Neural-network predictions for possibly hypothetical materials (not calculations)

ML-r2SCAN, quasi-harmonic to first order run on tetragonal V4N5 [I4/m, #87] finished: mean linear thermal expansion at 300 K by r2SCAN = 8.2 10⁻⁶/K
ML-PBEsol run on orthorhombic TaZrB4 [Immm, #71], (001) slab finished: surface energy = 3.31 J/m²
ML-r²SCAN run on amorphous P18As11Se54Te17 (remark: a learned potential made the glass) finished: static dielectric constant = 14.5
ML-r2SCANh run on monoclinic BiCuP2O8 [P21/m, #11] finished: static permittivity = 13.2
ML-r2SCAN+rVV10 with HSE06 band edges run on trigonal CaMg2Bi2(10-11)/tetragonal CuGaS2(101) stack, fit 2 finished: valence offset (film less substrate) = 1.61 eV
an ML model of the study of adsorption in HSE06+D4 (starting from r2SCAN's structures) run on Cu2Si6Ag3Sb2As13 [Cm], (010) surface finished: adsorption energy of OH by HSE06+D4 = -0.83 eV
ML-RPBE run on trigonal Be3Pt2Ni [P-3m1, #164], (01-12) slab finished: adsorption energy of OH by RPBE = -0.89 eV
ML-PBEsol run on hexagonal NiCa2B [P-6m2, #187], (11-20) slab finished: work function = 2.76 eV